1. ruthenium monosilicide (P213, #198), Ti_{Si}: ML-r2SCAN with HSE06 band edges (remark: further charges may be stable) transition level above valence band (0/-1) 0.57 eV
2. W2ZnO7 (R-3, #148), W_{Zn}: ML-HSE06 (remark: further charges may be stable) transition level above valence band (0/-1) 4.27 eV
3. BiVO4 (I41/amd), V on Bi's site: ML-r2SCAN with HSE06 band edges (remark: further charges may be stable) transition level above valence band (0/-1) 2.92 eV
4. yttrium fluoride (Pnma, #62), S_{F}: ML-HSE06 (remark: further charges may be stable) transition level above valence band (0/-1) 5.17 eV
5. SrGaTaO5 (C2/c), Nb on Ta's site: ML-r2SCAN with HSE06 band edges (remark: further charges may be stable) transition level above valence band (0/-1) 4.62 eV
6. barium antimonate (P-31m, #162), K_{Ba}: ML-DD-RSH-CAM (remark: further charges may be stable) transition level above valence band (0/-1) 2.38 eV
7. Nb2H8NNaO6P2 (P-1, #2), V_{Na}: ML-HSE06 (remark: further charges may be stable) transition level above valence band (0/-1) 0.96 eV
8. LuSeO3F (P21/m, #11), N_{O}: ML-HSE06 (remark: further charges may be stable) transition level above valence band (0/-1) 2.40 eV
9. Ge3Si13 (P1, #1), Sb_{Ge}: ML-r2SCAN with HSE06 band edges (remark: further charges may be stable) transition level above valence band (0/-1) 1.40 eV
10. Li2TbYTe4 (Cm), Sn on Te's site: ML-HSE06 (remark: further charges may be stable; 4f levels left out) transition level above valence band (0/-1) 0.91 eV
11. Sc2Ca3O6 (I4/mmm, #139), Zn_{Ca}: ML-r2SCAN with HSE06 band edges (remark: further charges may be stable) transition level above valence band (0/-1) 3.99 eV
12. Cu2SiS3 (Cc, #9), P_{S}: ML-r2SCAN with HSE06 band edges (remark: further charges may be stable) transition level above valence band (0/-1) 0.58 eV
13. GeSi (F-43m), Al on Ge's site: ML-r2SCAN with HSE06 band edges (remark: further charges may be stable) transition level above valence band (0/-1) 0.03 eV
14. Pb3(PO4)2 (R-3m), P on O's site: ML-DD-RSH-CAM (remark: further charges may be stable) transition level above valence band (0/-1) 3.14 eV
15. SnSeS (P3m1, #156), In_{Sn}: ML-HSE06 (remark: further charges may be stable) transition level above valence band (0/-1) 0.48 eV
16. CdAg2GeSe4 (I-42m, #121), Ag_{Cd}: ML-r2SCAN+rVV10 with HSE06 band edges (remark: further charges may be stable) transition level above valence band (0/-1) 0.08 eV
17. SrAlSiSnSeN4 (P-1, #2), Zr_{Al}: ML-HSE06 (remark: further charges may be stable) transition level above valence band (0/-1) 2.12 eV
18. C14H22 (P21/c, #14), C_{i}: ML-r2SCAN with HSE06 band edges (remark: further charges may be stable) transition level above valence band (0/-1) 4.14 eV
19. copper zinc silicon sulfide (Pc, #7), H_{S}: ML-HSE06 (remark: further charges may be stable) transition level above valence band (0/-1) 1.32 eV
20. CaCuYPo2Se (Cmcm), Ca vacancy: ML-DD-RSH-CAM (remark: further charges may be stable) transition level above valence band (0/-1) 0.00 eV
21. Ruddlesden–Popper TiPrNaO4, V_{O}: ML-HSE06 (remark: further charges may be stable; 4f levels left out) transition level above valence band (0/-1) 4.15 eV
22. AgBThSe3 (Cmcm, #63), V_{B}: ML-HSE06 (remark: further charges may be stable) transition level above valence band (0/-1) 0.58 eV
23. Al3GaO6 (P-1, #2), Mg_{Ga}: ML-DD-RSH-CAM (remark: further charges may be stable) transition level above valence band (0/-1) 2.54 eV
24. AlGa7As8 (F-43m, #216), As_{Al}: ML-r2SCAN with HSE06 band edges (remark: further charges may be stable) transition level above valence band (0/-1) 1.66 eV
25. Be2TeS (I-42d, #122), N_{Te}: ML-HSE06 (remark: further charges may be stable) transition level above valence band (0/-1) 0.13 eV
26. silver gallium sulfide (I-42d, #122), N_{S}: ML-HSE06 (remark: further charges may be stable) transition level above valence band (0/-1) 0.59 eV
27. rhenium triiodide (P21/m, #11), H_{i}: ML-r2SCAN+rVV10 with HSE06 band edges (remark: further charges may be stable) transition level above valence band (0/-1) 1.01 eV
28. hafnium disulfide (P63/mmc, #194), Zn_{Hf}: ML-HSE06 (remark: further charges may be stable) transition level above valence band (0/-1) 0.59 eV
29. MoSeS (R3m), interstitial Cu: ML-r2SCAN+rVV10 with HSE06 band edges (remark: further charges may be stable) transition level above valence band (0/-1) 1.41 eV
30. CrScTe3 (Pnma, #62), Mg_{Sc}: ML-HSE06 (remark: further charges may be stable) transition level above valence band (0/-1) 0.02 eV
31. Bi2TeSe2 (R-3m, #166), Sn_{Bi}: ML-DD-RSH-CAM (remark: further charges may be stable) transition level above valence band (0/-1) 0.36 eV
32. SiP (Cmc21), Ge on P's site: ML-DD-RSH-CAM (remark: further charges may be stable) transition level above valence band (0/-1) 0.55 eV